Estimates for ideal, clean interfaces

tetragonal NbAs(001) on layered antiperovskite Na<sub>4</sub>OI<sub>2</sub>(001) by estimated r²SCAN+rVV10 (remark: this method failed a lab check: work of separation) => ideal work of separation 0.8 J m-2
rhombohedral Bi(0001) on cubic HfN(100) by estimated r²SCAN+rVV10 => ideal work of separation 1 J m-2